ML estimates for materials that may not exist:

Co2BrO6 (space group P2/m); ML-r2SCAN+U shifted to the HSE06 gap; birefringence in the long-wavelength limit 0.53
K₂Te₂O₅ (space group P2₁/c, #14); ML-r2SCAN+rVV10 shifted to the HSE06 gap; birefringence in the long-wavelength limit 0.140
Na₃Sc₂CuTe₆ (space group C2/m, #12); ML-r2SCAN+rVV10 shifted to the HSE06 gap; birefringence in the long-wavelength limit 0.95
KSr₂AcSe₄ (space group P2, #3); ML-r2SCAN shifted to the HSE06 gap with spin–orbit coupling; birefringence in the long-wavelength limit 0.045
MnFe₂F₉ (space group C2/c, #15); ML-r2SCAN+U shifted to the HSE06 gap; birefringence in the long-wavelength limit 0.055
KNa₄Sr₂BeBr₁₁ (space group C2/m, #12); ML-r2SCAN shifted to the HSE06 gap with spin–orbit coupling; birefringence in the long-wavelength limit 0.0091
VNbFe₂Ti₃(PO₄)₆ (space group P1, #1); ML-r2SCAN+U shifted to the HSE06 gap; birefringence in the long-wavelength limit 0.134
Cr3SeS2O12F3 (space group Cm); ML-r2SCAN+U shifted to the HSE06 gap; birefringence in the long-wavelength limit 0.082
SnBi₄S₇ (space group Pmn2₁, #31); ML-r2SCAN shifted to the HSE06 gap; birefringence in the long-wavelength limit 0.30
C₂₀H₂₆CuN₄O₈ (space group P1̄, #2); ML-r2SCAN+rVV10 shifted to the HSE06 gap; birefringence in the long-wavelength limit 0.27
CaSiAs2 (space group I-42d); ML-r2SCAN shifted to the HSE06 gap; birefringence in the long-wavelength limit 0.177
Ca₃Mn₂O₈ (space group R3̄m, #166); ML-r2SCAN+U shifted to the HSE06 gap; birefringence in the long-wavelength limit 0.0265
GeSb₄S₇ (space group P2₁/m, #11); ML-r2SCAN+rVV10 shifted to the HSE06 gap; birefringence in the long-wavelength limit 0.46
Rb2Sc2Y2O7 (space group P-31m); ML-r2SCAN shifted to the HSE06 gap; birefringence in the long-wavelength limit 0.056
NbCo(SO₄)₂ (space group C2/m, #12); ML-r2SCAN+U shifted to the HSE06 gap; birefringence in the long-wavelength limit 0.114
Co2GeS4 (space group Pmn21); ML-r2SCAN shifted to the HSE06 gap; birefringence in the long-wavelength limit 0.164
C5H9N2O8Y (space group C2221); ML-r2SCAN+rVV10 shifted to the HSE06 gap; birefringence in the long-wavelength limit 0.062
Sc₅(AsO₄)₄ (space group P1̄, #2); ML-r2SCAN+U shifted to the HSE06 gap; birefringence in the long-wavelength limit 0.050
Na2Sr2(CO3)3 (space group Amm2); ML-r2SCAN shifted to the HSE06 gap with spin–orbit coupling; birefringence in the long-wavelength limit 0.085
Ba3Al2P4 (space group Pnnm); ML-r2SCAN+rVV10 shifted to the HSE06 gap; birefringence in the long-wavelength limit 0.092
Zr₄BSbMo₂O₁₇ (space group P2₁/c, #14); ML-r2SCAN+rVV10 shifted to the HSE06 gap; birefringence in the long-wavelength limit 0.064
CeZr3O8 (space group P1); ML-r2SCAN shifted to the HSE06 gap; birefringence in the long-wavelength limit 0.057
ZnFeAlO₄ (space group Imma, #74); ML-r2SCAN+U shifted to the HSE06 gap; birefringence in the long-wavelength limit 0.048
C₆H₄N₆O₈Pb₃ (space group C2/c, #15); ML-r2SCAN+rVV10 shifted to the HSE06 gap; birefringence in the long-wavelength limit 0.197
BaGdAgS₃ (space group P2₁/m, #11); ML-r2SCAN+rVV10 shifted to the HSE06 gap; birefringence in the long-wavelength limit 0.065
CsAg2Br2Cl (space group P21/m); ML-r2SCAN+rVV10 shifted to the HSE06 gap; birefringence in the long-wavelength limit 0.042
Rb₂CaI₂Cl₂ (space group I4/mmm, #139); ML-r2SCAN shifted to the HSE06 gap with spin–orbit coupling; birefringence in the long-wavelength limit 0.029
Sn₉F₁₂Ta₂O₆ (space group P1, #1); ML-r2SCAN+rVV10 shifted to the HSE06 gap; birefringence in the long-wavelength limit 0.111
RbCaI₃ (space group Pnma, #62); ML-r2SCAN+rVV10 shifted to the HSE06 gap; birefringence in the long-wavelength limit 0.0058
C₁₀H₁₆O₄Se₂ (space group P1̄, #2); ML-r2SCAN+rVV10 shifted to the HSE06 gap; birefringence in the long-wavelength limit 0.189
Ce₄Mg₃IBr₁₇ (space group Fmmm, #69); ML-r2SCAN+rVV10 shifted to the HSE06 gap; birefringence in the long-wavelength limit 0.056
KSrPaS₄ (space group C2, #5); ML-r2SCAN+rVV10 shifted to the HSE06 gap; birefringence in the long-wavelength limit 0.153